Estimated by a model fitted to DFT

formula; symmetry; case; method; remark; result
monoclinic Ga2O3; -; S-on-O substitution directly beside P at a site normally held by Ga; ML-HSE06; shallow levels aren't counted; transition level for +6/+4 relative to the VBM 0.82 eV
A-type lanthanum(III) oxide; -; complex formed by the vanadium interstitial and the H interstitial; ML-estimated HSE06; shallow levels aren't counted; ε(1-/2-) − E_v 4.83 eV
bixbyite In2O3; -; Be_In-Cu_i complex; estimated HSE06; shallow levels aren't counted; position of the +1/0 level above the VBM 2.11 eV
alpha-Al2O3; R-3c; nearest-neighbour configuration of one H atom in an interstitial position and an interstitial Cu atom; surrogate HSE06; shallow levels aren't counted; position of the +2/0 level above the VBM 4.87 eV
monoclinic HfO2; -; 1NN complex of substitutional Se on the O site with a single O vacancy; surrogate HSE06; shallow levels aren't counted; +6/+4 ionization level above the VBM 0.49 eV
rhombohedral LaAlO3; -; Mg at a site normally held by La paired with a single Fe interstitial at nearest-neighbour distance; ML-predicted HSE06; shallow levels aren't counted; transition level above valence band (+3/+2) 0.77 eV
β-Si3N4; -; vacancy left by a missing Si atom directly beside the I-on-N substitution; surrogate HSE06; shallow levels aren't counted; thermodynamic +2/+1 level above the valence band 0.35 eV
diamond cubic Si; -; Bi atom occupying a Si site next to a Fe_i interstitial; surrogate HSE06; shallow levels aren't counted; +2/+1 level, VBM-referenced 0.33 eV